Values estimated by a neural network for materials that may not exist:

crystal, space group, method, result
RaPd2P4, I4/mmm, ML-r2SCAN, plasma frequency 3.27 eV
intermetallic FeRh6Al5, Cmmm, ML-r2SCAN, plasma frequency 3.25 eV
intermetallic VRh6Pt5, Cmmm, ML-r2SCAN, plasma energy in r2SCAN 5.33 eV
CoFe2SnN, C2/m, ML-r2SCAN, plasma frequency 2.22 eV
Ga2Ti8C3N3, P-3m1, ML-r2SCAN, plasma frequency 2.42 eV
intermetallic AgPt3Ga, Cmcm, ML-r2SCAN, plasma frequency 5.34 eV
YNi4Al6, P-6m2, ML-r2SCAN, plasma frequency 4.56 eV
intermetallic SrLaZnGa2, Imm2, ML-r2SCAN, plasma frequency 2.88 eV
Sr2Rh3AlSn4, P-4m2, ML-r2SCAN, plasma frequency 4.28 eV
Y2NiSnSe6 (yttrium nickel tin selenide), P-1, ML-r2SCAN, plasma energy in r2SCAN 0.73 eV
Na2La14Ge7Te8, R-3m, ML-r2SCAN, plasma frequency 1.07 eV
Y3CrSi2 (yttrium chromium silicide), Pnma, ML-r2SCAN, plasma frequency 1.37 eV
ordered Sc3Hf0.5Zr1.5, P-3m1, ML-r2SCAN, plasma frequency 2.29 eV
intermetallic YPd6Cu, P-4m2, ML-r2SCAN, plasma frequency 3.95 eV
Al2SbAsPd5Ru, C2/m, ML-r2SCAN, plasma frequency 4.02 eV
Ca3PdZn3, Pm, ML-r2SCAN, plasma energy in r2SCAN 4.02 eV